ML estimates for real and hypothetical materials

Calculations on amorphous Al48Mo32Si20 oxynitride with 37% N with ML-r2SCAN with HSE06's shift (remark: a learned potential made the glass; this method failed a lab check) yield a predicted Tauc gap of 3.45 eV.
Calculations on Hf16Ga8Te76 glass (at.%) with ML-r2SCAN with HSE06's shift (remark: a learned potential made the glass; this method failed a lab check) yield a predicted Tauc gap of 0.88 eV.
Calculations on amorphous Ta25Se75 with ML-r2SCAN with HSE06's shift (remark: a learned potential made the glass; this method failed a lab check) yield a predicted Tauc gap of 1.76 eV.
With ML-r2SCAN with HSE06's shift, we obtain for amorphous Zr46Si36Nb18 oxide (remark: a learned potential made the glass; this method failed a lab check) a predicted Tauc gap of 4.65 eV.
Calculations on (Nb2O5)0.838(Ta2O5)0.067(SiO2)0.095 glass with ML-r2SCAN with HSE06's shift (remark: a learned potential made the glass; this method failed a lab check) yield a predicted Tauc gap of 4.18 eV.
With ML-r2SCAN with HSE06's shift, we obtain for La0.58Hf0.42O1.18N0.35 glass (remark: a learned potential made the glass; this method failed a lab check) a predicted Tauc gap of 3.58 eV.
With ML-r2SCAN with HSE06's shift, we obtain for Hf0.8Al0.2O0.35N1.04 glass (remark: a learned potential made the glass; this method failed a lab check) a predicted Tauc gap of 3.02 eV.
With ML-r2SCAN with HSE06's shift, we obtain for Al0.52Si0.33Zr0.15O1.47N0.18 glass (remark: a learned potential made the glass; this method failed a lab check) a predicted Tauc gap of 4.90 eV.